Properties predicted by machine learning for known or invented materials (not simulated directly).

According to ML-DFT (r2SCAN), Mn2Ni3Zn (space group P4/mmm) has a plasma frequency ωp of 5.17 eV.